{"compound": "VGe₄O₈", "space_group": "R3̄m, no. 166", "system": "vanadium diffusion via vacancies, ion charge: 2, path: the easiest", "method": "ML-r2SCAN+U on a learned potential's paths", "migration barrier [eV]": 2.4}
{"compound": "CrTiO₃", "space_group": "R3̄, no. 148", "system": "oxygen diffusion via vacancies, ion charge: -2, path: the easiest", "method": "ML-HSE06 on a learned potential's paths", "migration barrier [eV]": 1.3}